Output of a DFT surrogate for known or invented materials (not simulated directly).

Compound & Symmetry & Case & Functional & Result \\
\hline
CsCuHfS3 & Cm & at 300 K & ML-r²SCAN+rVV10 & isotopically pure lattice thermal conductivity 2.31 W/(m K) \\
Rb2GeSe3 & P-1 & - & ML-r²SCAN & mean lattice thermal conductivity with one isotope of each element at 300 K by the Boltzmann equation in r2SCAN 0.47 W/(m K) \\
Mg$_3$ZnMnO$_6$ & R$\bar{3}$c & at 300 kelvin & ML-r²SCAN+U & isotopically pure lattice thermal conductivity 5.8 W/(m K) \\
RuGa$_3$ & P4$_2$/mnm & at 300 kelvin & ML-r²SCAN & isotopically pure lattice thermal conductivity 5.9 W/(m K) \\
MnBaS$_2$ & P$\bar{4}$m2 & at 300 kelvin & ML-r²SCAN+rVV10 & isotopically pure lattice thermal conductivity 4.1 W/(m K) \\
SrYSi4N7 & P63mc & at 300 K & ML-r²SCAN & isotopically pure lattice thermal conductivity 8.5 W/(m K) \\
ZrPb$_2$S$_6$ & Cm & at 300 kelvin & ML-r²SCAN & isotopically pure lattice thermal conductivity 1.26 W/(m K) \\
LiVHP$_3$O$_{10}$ & Pca2$_1$ & at 300 kelvin & ML-r²SCAN+U & isotopically pure lattice thermal conductivity 2.24 W/(m K) \\
Sc$_6$Bi$_4$Te$_{15}$ & P6$_3$ & at 300 kelvin & ML-r²SCAN & isotopically pure lattice thermal conductivity 0.79 W/(m K) \\
MgCd2ZnSb4 & Pc & temperature: 300 & ML-r²SCAN & mean lattice thermal conductivity with one isotope of each element at 300 K by the Boltzmann equation in r2SCAN 1.03 W/(m K) \\
Rb2Sm2HgBr2F6 & Pc & at 300 K & ML-r²SCAN & isotopically pure lattice thermal conductivity 0.68 W/(m K) \\
Ca$_7$Sc$_4$TiO$_{15}$ & I4/mmm & at 300 kelvin & ML-r²SCAN+U & isotopically pure lattice thermal conductivity 4.3 W/(m K) \\